{"compound": "KCaCu", "space_group": "P-3m1", "method": "ML-DFT (r2SCAN)", "total magnetic moment per atom [μB/atom]": 0.002}
{"compound": "CaRh6Bi4", "space_group": "P-6m2, hexagonal", "method": "ML-DFT (r2SCAN)", "total magnetic moment per atom [μB/atom]": 0.001}
{"compound": "Mg3LaSb3", "space_group": "Cc, monoclinic", "method": "ML-DFT (r2SCAN)", "total magnetic moment per atom [μB/atom]": 0.000}
{"compound": "YScO3", "space_group": "R-3", "method": "ML-DFT (r2SCAN)", "total magnetic moment per atom [μB/atom]": 0.000}
{"compound": "Mg2Zr2As", "space_group": "P-3m1, trigonal", "method": "ML-DFT (r2SCAN)", "total magnetic moment per atom [μB/atom]": 0.000}
{"compound": "Sc3B4", "space_group": "Immm, orthorhombic", "method": "ML-r²SCAN+rVV10", "total magnetic moment per atom [μB/atom]": 0.008}
{"compound": "BiNi3", "space_group": "P63/mmc, hexagonal", "method": "ML-DFT (r2SCAN)", "total magnetic moment per atom [μB/atom]": 0.001}
{"compound": "Ca8BiAl11O24Se2", "space_group": "P-4", "method": "ML-hybrid DFT (HSE06)", "total magnetic moment per atom [μB/atom]": 0.000}
{"compound": "Cs3MnSb2S6", "space_group": "Aea2", "method": "ML-DFT (r2SCAN)", "total magnetic moment per atom [μB/atom]": 0.001}
{"compound": "LaAlSe3", "space_group": "Pna21, orthorhombic", "method": "ML-r²SCAN+rVV10", "total magnetic moment per atom [μB/atom]": 0.000}
{"compound": "Li4Si9O20", "space_group": "I41/a", "method": "ML-r²SCAN+U", "total magnetic moment per atom [μB/atom]": 0.000}
{"compound": "Ca4Bi2O9", "space_group": "P-3c1, trigonal", "method": "ML-r²SCAN+rVV10", "total magnetic moment per atom [μB/atom]": 0.000}
{"compound": "RaReO3", "space_group": "Pm-3m, cubic", "method": "ML-hybrid DFT (HSE06)", "total magnetic moment per atom [μB/atom]": 0.000}
{"compound": "Sm36W5TeO72", "space_group": "P-1, triclinic", "method": "ML-DFT (r2SCAN)", "remark": "4f moments left out", "total magnetic moment per atom [μB/atom]": 0.000}
{"compound": "CaMgIn6", "space_group": "Fm-3m", "method": "ML-r²SCAN+rVV10", "total magnetic moment per atom [μB/atom]": 0.000}
{"compound": "NdNi4B", "space_group": "Imma, orthorhombic", "method": "ML-DFT (r2SCAN)", "remark": "4f moments left out", "total magnetic moment per atom [μB/atom]": 0.000}
{"compound": "Pb3ZrS8", "space_group": "Cmmm, orthorhombic", "method": "ML-hybrid DFT (HSE06)", "total magnetic moment per atom [μB/atom]": 0.000}
{"compound": "Sr2Pd15Y2", "space_group": "R-3m, rhombohedral", "method": "ML-DFT (r2SCAN)", "total magnetic moment per atom [μB/atom]": 0.000}
{"compound": "NaRbSiSe3", "space_group": "C2/m, monoclinic", "method": "ML-r²SCAN+rVV10", "total magnetic moment per atom [μB/atom]": 0.000}
{"compound": "Na3IrF7", "space_group": "Cm, monoclinic", "method": "ML-r²SCAN+U", "total magnetic moment per atom [μB/atom]": 0.083}
{"compound": "LiYbNb2O6F", "space_group": "I-4m2, tetragonal", "method": "ML-DFT (r2SCAN)", "total magnetic moment per atom [μB/atom]": 0.002}
{"compound": "PrNi4P4", "space_group": "P42/n, tetragonal", "method": "ML-DFT (r2SCAN)", "remark": "4f moments left out", "total magnetic moment per atom [μB/atom]": 0.000}
{"compound": "NiPt8", "space_group": "I4/mmm", "method": "ML-DFT (r2SCAN)", "total magnetic moment per atom [μB/atom]": 0.375}
{"compound": "AcBaPuO6", "space_group": "P312", "method": "ML-r²SCAN+U", "total magnetic moment per atom [μB/atom]": 0.025}
{"compound": "Cu9Hg4Be3Ge4Se20", "space_group": "I-4, tetragonal", "method": "ML-DFT (r2SCAN)", "total magnetic moment per atom [μB/atom]": 0.000}
{"compound": "HfIr2", "space_group": "Cmmm", "method": "ML-DFT (r2SCAN)", "total magnetic moment per atom [μB/atom]": 0.000}
{"compound": "NaY2S3", "space_group": "P63/mmc, hexagonal", "method": "ML-DFT (r2SCAN)", "total magnetic moment per atom [μB/atom]": 0.000}
{"compound": "RbTl2Cl7", "space_group": "Aea2, orthorhombic", "method": "ML-r²SCAN+U", "total magnetic moment per atom [μB/atom]": 0.000}
{"compound": "CaZn2Cu2NiF15", "space_group": "P-1", "method": "ML-DFT (r2SCAN)", "total magnetic moment per atom [μB/atom]": 0.012}
{"compound": "Cs2SrPuO6", "space_group": "Fm-3m, cubic", "method": "ML-DFT (r2SCAN)", "total magnetic moment per atom [μB/atom]": 0.026}
{"compound": "RaSrAg4O8", "space_group": "Pmmm, orthorhombic", "method": "ML-hybrid DFT (HSE06)", "total magnetic moment per atom [μB/atom]": 0.000}
{"compound": "LaBiMo2O9", "space_group": "C2/c, monoclinic", "method": "ML-DFT (r2SCAN)", "total magnetic moment per atom [μB/atom]": 0.000}